Surrogate-model predictions for known or invented materials.

Q: What does ML-DFT (r2SCAN) give for Sm6MoO12 in Pban?
A: The high-frequency dielectric constant is 4.50.

Q: What does an ML model of the study of adsorption in HSE06+D4 (starting from r2SCAN's structures) give for an In4Pd2Na(112) slab in P4/mmm, no. 123?
A: The HSE06+D4 adsorption energy of fluorine is -1.09 eV.

Q: What does ML-DD-RSH-CAM with spin-orbit coupling give for Sn3Zn2SrTe6 in P-3m1, no. 164?
A: The estimated E_gap is 0.56 eV.

Q: What does ML-DFT (r2SCAN) give for GaKSrF6 in P-31c, no. 163?
A: The effective mass of holes is 30.3 m₀.

Q: What does ML-DFT (r2SCAN) give for a Mg3WTi(010) slab in Cmcm, no. 63?
A: The work function is 3.45 eV.

Q: What does ML-DFT (r2SCAN) give for Tc7AlMn2Sc14Ge14 in P3m1, no. 156?
A: The free-carrier plasma frequency is 1.38 eV.

Task: estimate the ML-hybrid DFT (HSE06) result for Fe7MnSr8O24 in Cm, no. 8.
Answer: estimated E_gap 0.00 eV

Q: What does ML-DFT (r2SCAN) give for ThIrPd2 in Fmmm?
A: The incompressibility is 171 GPa.

Q: What does ML-HSE06 + SOC give for the InxGa1−xAs (x = 0.875)/InxAl1−xAs (x = 0.3125) heterojunction on a (001) GaAs substrate (remark: this method failed a lab check)?
A: The valence band discontinuity ΔE_v (positive if higher in In0.875Ga0.125As) is 0.52 eV.

Q: What does an ML model of the study of a defect (r2SCAN, against HSE06's band edges, with one trapped carrier's self-interaction removed) give for H in an interstitial position in ZnBe2ZrSe5 in P42/mmc, no. 131 (remark: further charges may be stable)?
A: The energy of formation of the defect with the Fermi energy at the gap centre, in the growth limit that favours it is 1.20 eV.

Task: estimate the ML-hybrid DFT (HSE06) result for Tb2TeSe2 in Pnma, no. 62 (remark: 4f levels left out).
Answer: estimated E_gap 0.62 eV

Q: What does ML-hybrid DFT (HSE06) give for a EuSr2SbO6(0001) slab in R-3, no. 148 (from the bulk band edges)?
A: The ionization energy is 4.66 eV.

Q: What does ML-r2SCAN+rVV10 give for SiO2-TiO2 glass (molar ratio 61:39) (remark: a learned potential made the glass)?
A: The Young's modulus E is 67 GPa.

Task: estimate the ML-r2SCAN+rVV10 with HSE06 band edges result for the W2C(111)/Sr3GeO(010) interface (remark: this method failed a lab check).
Answer: φ_Bn 0.76 eV

Task: estimate the ML-DFT (r2SCAN) result for YGa2Mg2 in P4/mbm, no. 127.
Answer: heat of formation -0.38 eV/atom

Task: estimate the ML-DFT (r2SCAN) result for amorphous Se48Al26Ag26 oxide (remark: a learned potential made the glass).
Answer: E_form -1.86 eV/atom